Surrogate-model predictions

Compound  Theory  Remark  Interfacial work of separation [J m⁻²]
I4/mcm Mo5Si3(100) on Fm-3m TiC(100)  ML-estimated r2SCAN+rVV10  -  3.05
Li₂PdO₂ (001) (Immm) with a Rb₂O (100) (Fm3̄m) overlayer  ML-estimated r2SCAN+rVV10  -  0.36
Os (0001) (P6₃/mmc) with a HfIr₃ (111) (Pm3̄m) overlayer  ML-estimated r2SCAN+rVV10  -  6.51
Fm-3m Au(111) on Pm-3m PbTiO3(110)  ML-estimated r2SCAN+rVV10  this method failed a lab check: work of separation  0.7
Sb₂Te₃ (0001) (R3̄m) with a TiIr₃ (100) (Pm3̄m) overlayer  ML-estimated r2SCAN+rVV10  this method failed a lab check: work of separation  2.13
CoSn₂ (110) (I4/mcm) with a CoGe₂ (110) (Cmce) overlayer  ML-estimated r2SCAN+rVV10  -  2.3
HfB₁₂ (110) (Fm3̄m) with an Au (100) (Fm3̄m) overlayer  ML-estimated r2SCAN+rVV10  -  3.17
Im-3m Cs(110) on P63/mcm Y5Si3(10-10)  ML-estimated r2SCAN+rVV10  -  0.69
R-3m Bi(0001) on P63/mmc WSe2(0001)  ML-estimated r2SCAN+rVV10  this method failed a lab check: work of separation  0.34
NiSi (111) (Pnma) with a Nb₂GaC (0001) (P6₃/mmc) overlayer  ML-estimated r2SCAN+rVV10  -  4.61
YMg (110) (Pm3̄m) with a ZrGe₂ (021) (Cmcm) overlayer  ML-estimated r2SCAN+rVV10  -  2.74
MgGeP₂ (110) (I4̄2d) with a NbB (010) (Cmcm) overlayer  ML-estimated r2SCAN+rVV10  this method failed a lab check: work of separation  3.4
Fm-3m Ni(111) on I4/mmm VNi3(101)  ML-estimated r2SCAN+rVV10  -  5.03
CaCN₂ (011̄2) (R3̄m) with a Bi₃Se₄ (0001) (R3̄m) overlayer  ML-estimated r2SCAN+rVV10  this method failed a lab check: work of separation  0.29
ZnGeP₂ (100) (I4̄2d) with a ScSe (100) (Fm3̄m) overlayer  ML-estimated r2SCAN+rVV10  this method failed a lab check: work of separation  1.19
Ta₂Si (211) (I4/mcm) with a TaN (101̄0) (P6̄m2) overlayer  ML-estimated r2SCAN+rVV10  -  3.05
NaScO₂ (101̄4) (R3̄m) with a ScRh₃ (110) (Pm3̄m) overlayer  ML-estimated r2SCAN+rVV10  this method failed a lab check: work of separation  1.02
Pt₂Ge₃ (100) (Pnma) with a DyH₂ (110) (Fm3̄m) overlayer  ML-estimated r2SCAN+rVV10  -  2.12
ZnAl₂O₄ (111) (Fd3̄m) with an Al (111) (Fm3̄m) overlayer  ML-estimated r2SCAN+rVV10  this method failed a lab check: work of separation  2.49
Bi₂O₂Se (103) (I4/mmm) with a Sr₂PdO₃ (001) (Immm) overlayer  ML-estimated r2SCAN+rVV10  -  0.64
Fm-3m Ag(111) on C2/c LuNbO4(010)  ML-estimated r2SCAN+rVV10  this method failed a lab check: work of separation  0.5
Rb₂Te (111) (Fm3̄m) with a Mo (111) (Im3̄m) overlayer  ML-estimated r2SCAN+rVV10  this method failed a lab check: work of separation  0.81
SrPd₂ (110) (Fd3̄m) with a Zr₅Ge₃ (101̄0) (P6₃/mcm) overlayer  ML-estimated r2SCAN+rVV10  -  3.47
Rb₂PtC₂ (101̄0) (P3̄m1) with a CdCN₂ (011̄2) (R3̄m) overlayer  ML-estimated r2SCAN+rVV10  -  0.41
NaN₃ (112̄0) (R3̄m) with an Al (111) (Fm3̄m) overlayer  ML-estimated r2SCAN+rVV10  this method failed a lab check: work of separation  0.38
Nb (110) bonded to VN (001) (rock salt type)  ML-estimated r2SCAN+rVV10  this method has passed no lab check, and failed one on pairs that react  2.97
Ni₃Si (111) (Pm3̄m) with a Li (100) (Im3̄m) overlayer  ML-estimated r2SCAN+rVV10  -  2.11
La(111) on MoSi2(001) (molybdenum disilicide structure)  ML-estimated r2SCAN+rVV10  this method has passed no lab check, and failed one on pairs that react  3.33
Cmcm ZrTe5(021) on Pm-3m HoRh(110)  ML-estimated r2SCAN+rVV10  -  1.78
Pm-3m LaSn3(100) on Pm-3m MgAu(100)  ML-estimated r2SCAN+rVV10  -  2.15
BaTiO₃ (100) (P4mm) with a KTaO₃ (110) (Pm3̄m) overlayer  ML-estimated r2SCAN+rVV10  -  1.44
CdS (100) (F4̄3m) with a SrNbO₃ (010) (Pnma) overlayer  ML-estimated r2SCAN+rVV10  this method failed a lab check: work of separation  1.52